All results below come from a machine-learned surrogate that estimates what the named method would give; none is a calculation or measurement. Some random noise has been added.

With exchange and correlation described by ML-predicted HSE06, the total neutral-cluster binding energy for a monovacancy with two Te and two Zn substituted in its first shell in Si is 9.56 eV.
Evaluating the vacancy-dopant cluster binding energy (amount by which the neutral cluster lies below all its isolated neutral parts) for a vacancy with one C and two Sn on neighbouring lattice sites in silicon with ML-predicted HSE06 gives 2.2 eV.
ML-predicted r2SCAN relaxed separation work (lower of the values for leaving the impurity on the film or on the substrate) for Al(111) in contact with MoSi2(001) (molybdenum disilicide structure) across an interface containing 9.8 atoms of B per square nanometre (remark: not checked against measurements): 2.0 J/m².
This section concerns a single vanadium atom replacing Ga adjacent to Sb occupying one P site in GaP (F-43m) (remark: all defects neutral), whose pair binding energy in ML-predicted HSE06 is 0.12 eV.
Evaluating the pair binding energy (neutral charge states, negative if unbound) for the nearest-neighbour pair of substitutional Te on the As site and the Cr_Ga substitutional defect in GaAs (F-43m) with ML-predicted HSE06 gives 0.55 eV.
